Estimates for ideal, clean interfaces

ML-r2SCAN+rVV10 gives a NbPd₃(101) (I4/mmm)/FeAl₆(111) (Cmcm) junction a work of separation of 3.86 J/m².
ML-r2SCAN+rVV10 gives a LaMg(110) (Pm-3m)/Sr₃Ti₂O₇(001) (I4/mmm) junction (remark: this method failed a lab check: work of separation) a work of separation of 1.08 J/m².
ML-r2SCAN+rVV10 gives a Pt₂Si(112) (I4/mmm)/Ag₂SO₄(011) (Fddd) junction (remark: this method failed a lab check: work of separation) a work of separation of 1.3 J/m².
ML-r2SCAN+rVV10 predicts that the Au(111)–TaC(001) (rock salt type) interface (remark: this method has passed no lab check, and failed one on pairs that react) has a work of separation of 1.83 J/m².
ML-r2SCAN+rVV10 predicts that a ThTe(100) (Pm-3m)/InGaSb₂(001) (P-4m2) [zincblende (100)] junction (remark: this method failed a lab check: work of separation) has a work of separation of 2.51 J/m².
ML-r2SCAN+rVV10 predicts that Pm-3m CoAl(110) on P-6m2 MoC(10-10) has a work of separation of 4.61 J/m².
ML-r2SCAN+rVV10 predicts that Pt(111) on ZrO2(110) (polar orthorhombic hafnia structure) (remark: this method failed a lab check: a work of adhesion's change between two substrates) has a work of separation of 1.65 J/m².
ML-r2SCAN+rVV10 predicts that a Bi₂Al₄O₉(010) (Pbam)/CaSnO₃(001) (Pnma) junction has a work of separation of 0.61 J/m².
ML-r2SCAN+rVV10 predicts that an Ac₂O₃(0001) (P-3m1)/BaGeO₃(001) (P2₁2₁2₁) junction has a work of separation of 0.91 J/m².
ML-r2SCAN+rVV10 gives the Zr(0001)–ZnTiO₃(0001) (ilmenite type) interface (remark: this method failed a lab check: a work of adhesion's change between two substrates) a work of separation of 2.45 J/m².
ML-r2SCAN+rVV10 gives a CoGe(100) (C2/m)/NbSb₂(10-1) (C2/m) junction a work of separation of 2.38 J/m².
ML-r2SCAN+rVV10 predicts that Cmcm YSi(010) on Fm-3m CoSi2(110) has a work of separation of 2.5 J/m².
ML-r2SCAN+rVV10 predicts that a TiRu(110) (Pm-3m)/PbSe(100) (Fm-3m) junction (remark: this method failed a lab check: work of separation) has a work of separation of 2.29 J/m².
ML-r2SCAN+rVV10 predicts that an Ir(110) (Fm-3m)/Cr₃C(011) (Pnma) junction has a work of separation of 6.11 J/m².
ML-r2SCAN+rVV10 gives a PtSe₂(0001) (P-3m1)/CoGa₃(100) (P4₂/mnm) junction a work of separation of 0.97 J/m².
ML-r2SCAN+rVV10 gives Pm-3m TbHg(111) on P63/mmc Ta2GaC(0001) a work of separation of 3.26 J/m².
ML-r2SCAN+rVV10 predicts that a LiGa(100) (Fd-3m)/CdZnTe₂(112) (P-4m2) [zincblende (110)] junction (remark: this method failed a lab check: work of separation) has a work of separation of 0.85 J/m².
ML-r2SCAN+rVV10 gives a Sb₂Te(0001) (P-3m1)/Sb₂Te₃(0001) (R-3m) junction (remark: this method failed a lab check: work of separation) a work of separation of 0.37 J/m².
ML-r2SCAN+rVV10 gives an ErMg(100) (Pm-3m)/Mg(10-10) (P6₃/mmc) junction a work of separation of 1.69 J/m².
ML-r2SCAN+rVV10 predicts that a Co₂Al₉(101) (P2₁/c)/TiH₂(101) (I4/mmm) junction has a work of separation of 2.35 J/m².
ML-r2SCAN+rVV10 predicts that a MgO(100) (Fm-3m)/CuRhO₂(10-11) (R-3m) junction has a work of separation of 1.06 J/m².
ML-r2SCAN+rVV10 gives a HoHg(110) (Pm-3m)/PbSe(110) (Fm-3m) junction (remark: this method failed a lab check: work of separation) a work of separation of 1.6 J/m².
ML-r2SCAN+rVV10 gives P63/mmc Nb2AlC(0001) on R-3m KPrO2(0001) (remark: this method failed a lab check: work of separation) a work of separation of 0.45 J/m².
ML-r2SCAN+rVV10 gives an Ir₂Si(001) (Pnma)/AgLaOS(001) (P4/nmm) junction (remark: this method failed a lab check: work of separation) a work of separation of 1.88 J/m².
ML-r2SCAN+rVV10 gives the Sr(001)–CaWO₄(112) (scheelite type) interface (remark: this method failed a lab check: a work of adhesion's change between two substrates) a work of separation of 0.87 J/m².
ML-r2SCAN+rVV10 gives a Rh(111) (Fm-3m)/RuAl(100) (Pm-3m) junction a work of separation of 4.96 J/m².
ML-r2SCAN+rVV10 gives the Sr(111)–Li₃PO₄(010) (lithiophosphate type) interface (remark: this method failed a lab check: a work of adhesion's change between two substrates) a work of separation of 0.44 J/m².
ML-r2SCAN+rVV10 gives a BaPd(010) (Cmcm)/CsH(100) (Fm-3m) junction (remark: this method failed a lab check: work of separation) a work of separation of 0.6 J/m².
ML-r2SCAN+rVV10 gives a PtSi(101) (Pnma)/ThNi₂(10-10) (P6/mmm) junction a work of separation of 4.41 J/m².
ML-r2SCAN+rVV10 gives a HfMo₂(100) (Fd-3m)/ZrS(001) (P4/nmm) junction a work of separation of 2.72 J/m².
ML-r2SCAN+rVV10 gives a Co(0001) (P6₃/mmc)/TiGa₃(001) (I4/mmm) junction a work of separation of 4.07 J/m².
ML-r2SCAN+rVV10 gives P6/mmm YSi2(10-11) on P-6m2 MoP(10-11) a work of separation of 2.56 J/m².